Machine-learning estimates (not calculations):

* YPt2P (101) (space group Pnma, orthorhombic): ML-r2SCAN surface energy per unit area 1.26 J m⁻²
* CsTmZnTe3 (space group Cmcm), (021) surface: ML-r²SCAN+rVV10 surface energy per unit area 0.42 J m⁻²
* Zn2MoO5 (space group P-1), (-111) surface: ML-r2SCAN surface energy per unit area 0.51 J m⁻²
* Sr16ZrSi15O48 (111) (space group Fm-3m, cubic): ML-r2SCAN surface energy per unit area 1.26 J m⁻²
* La7MnTa8O8B16 (010) (space group P1, triclinic): ML-r2SCAN surface energy per unit area 1.68 J m⁻²
* Sr3Zn2Al4 (10-1) (space group C2/m, monoclinic): ML-r2SCAN surface energy per unit area 0.78 J m⁻²
* YSc2Zr (112) (space group C2/m, monoclinic): ML-r2SCAN surface energy per unit area 1.20 J m⁻²
* In5AgTe2As (100) (space group Pnma, orthorhombic): ML-r²SCAN+rVV10 surface energy per unit area 0.48 J m⁻²